Calculated results with some random noise added

approximate HSE06 run on Ge, bismuth–carbon complex (Bi(Ge)–C(Ge)) finished: E_c − ε(+/0) = 0.34 eV
approximate HSE06 run on wurtzite GaN (P63mc), P on N's site next to a vacancy of N finished: E_c − ε(3+/+) = 3.09 eV
approximate HSE06 run on 2H-WS2, vacancy on the tungsten sublattice (V(W)) finished: E_c − ε(0/-) = 0.58 eV
approximate HSE06 run on beta-Si3N4 (P63/m), Al on Si's site next to Mg on Si's site finished: E_c − ε(0/-) = 4.64 eV
approximate HSE06 run on zinc-blende Si0.5Ge0.5, arsenic–phosphorus complex (As(Si)–P(Ge)), alloy in an ordered configuration (remark: As_Si–P_Ge can rearrange into a lower defect) finished: E_c − ε(+/0) = 0.28 eV
approximate HSE06 run on AlN, sulfur–nitrogen complex (S(N)–N(i)) (remark: S_N–N_i(+4) has rearranged away from the named sites; S_N–N_i(+4) may not be converged; the host may rearrange around S_N–N_i(+2)) finished: E_c − ε(4+/2+) = 4.85 eV
approximate HSE06 run on rutile GeO2 (P42/mnm), Ga on Ge's site next to Ga on Ge's site finished: E_c − ε(-/2-) = 2.88 eV